According to ML-DFT (r2SCAN), CdSi23As10 (C2/m) has an average LTC at room temperature excluding isotope scattering, from r2SCAN Boltzmann transport calculations of 7.9 W/m·K.
At the ML-r2SCAN+U level, Mn2ZrOsO6 (R3) shows a mh of 3.9 m_0.
At the ML-DFT (r2SCAN) level, the NiInGe(201) surface (P4/mbm) shows an E_vac − EF of 4.40 eV.
According to ML-r2SCANh, MgTiN2 (Pna21) (remark: without LO-TO splitting) has a maximum zone-center phonon frequency (no LO-TO splitting) of 801 cm-1.
At the ML-DFT (r2SCAN) level, MoPdP2 (P63/mmc) shows a ħω_p of 3.47 eV.
At the ML-DFT (r2SCAN) level, BaCuAl2 (Cm) shows an E_f of -0.27 eV/atom.
According to ML-r2SCAN+rVV10 with HSE06 band edges, the tetragonal CaHI(001)/cubic KTaO3(100) heterointerface has a valence band offset Ev(CaHI) − Ev(KTaO3) of -0.61 eV.
At the ML-DFT (r2SCAN) level, In/V site exchange in VIn4Sb3O13 (I41/a) (charge: 0) shows a swap energy ΔE_swap for two nearby atoms of 1.04 eV.
At the ML-DFT (r2SCAN) level, F4SnAuN (P-3) shows a bulk modulus B0 of 28.1 GPa.
According to ML-DFT (r2SCAN), the Na3Ca2NpSe6(001) surface (C2/m) has a surface energy σ of 0.40 J m-2.
According to ML-r2SCAN+rVV10, LiZnInS3 (R3m) (remark: without LO-TO splitting) has a maximum zone-center phonon frequency (no LO-TO splitting) of 409 cm-1.
At the ML-r2SCAN+rVV10 level, TaSi2(0001) with a Pd(111) overlayer (remark: this method failed a lab check) shows an ideal work of separation of 4.90 J m-2.
According to ML-r2SCAN+rVV10 with HSE06 band edges, P4/nmm SrHBr(001) on Pm-3m SrTiO3(100) has a valence band offset Ev(SrHBr) − Ev(SrTiO3) of -0.39 eV.
According to ML-DFT (r2SCAN), the β-Ga2O3(100)/YRh5 interface has an interfacial energy of -0.57 J m-2.
At the ML-r2SCAN with HSE06 band edges level, lithium on the strontium site (Li(Sr)) in Sr3InRhO6 (R-3c) (remark: further charges may be stable) shows a trap level Et − Ev (0/-1) of 0.93 eV.
According to ML-DFT (r2SCAN), Ca3Au on top of ZrO2, interfacial oxygen 2 nm⁻² (remark: a learned potential made the glass; this method failed a lab check) has a WF_eff of 3.52 eV.
According to ML-r2SCAN+rVV10, Y4MnZnBiRuO10 (Cmc21) (remark: without LO-TO splitting) has a maximum zone-center phonon frequency (no LO-TO splitting) of 643 cm-1.
At the ML-DFT (r2SCAN) level, Au12Ag3Al (C2/m) shows an E_f of -0.08 eV/atom.
According to ML-DFT (r2SCAN), CsSbO2 (C2/c) has a high-frequency dielectric constant ε∞ (r2SCAN) of 3.39.
According to ML-hybrid DFT (HSE06), the C16H11BrCl2O2(010) surface (P-1) (from the bulk band edges) has an ionization potential of 5.89 eV.
At the ML-hybrid DFT (HSE06) level, the ZnSeF6(11-20) surface (R-3) (from the bulk band edges) shows an ionization potential of 8.64 eV.
According to ML-r2SCAN+rVV10, orthorhombic Ag2SO4(011) on top of orthorhombic AlGaN2(100) [wurtzite (11-20)], lattice match 2 (remark: this method failed a lab check) has an ideal work of separation of 1.56 J m-2.
According to ML-r2SCAN+rVV10, Cu2Y2Cd3 (I4/mmm) has a bulk modulus B0 of 76 GPa.
At the ML-DFT (r2SCAN) level, Y7Ti15CuS36 (R3) shows a ħω_p of 0.65 eV.
At the ML-r2SCAN+U and HSE06 level, CaMn2O3 (P-3m1) shows a high-frequency dielectric constant of 4.03.
According to ML-MS2, Th3Sn2Po2GeSe (I4/mmm) has a predicted energy band gap of 0.00 eV.
At the ML-HSE06+SOC level, Ga0.5In0.5P/In0.0625Al0.375Ga0.5625As (substrate: GaAs(001)) (remark: this method failed a lab check) shows a valence band offset Ev(In0.5Ga0.5P) − Ev(In0.0625Al0.375Ga0.5625As) of -0.30 eV.
According to ML-HSE06 with spin-orbit coupling, Cs2Sb4S7 (C2/c) has a predicted energy band gap of 2.21 eV.
According to ML-DFT (r2SCAN), the TaHS2(010) surface (Pna21) has an ionization potential of 6.51 eV.
According to ML-DFT (r2SCAN), CrCuNiAg6 (P3121) has a ħω_p of 4.48 eV.
According to ML-DFT (r2SCAN), Zr2Ir5Sn3 (Pmm2) has a predicted energy band gap of 0.00 eV.
According to ML-hybrid DFT (HSE06), chlorine on the oxygen site (Cl(O)) in BiCuW2O8 (P-1) (remark: further charges may be stable) has a trap level Et − Ev (+1/0) of 1.30 eV.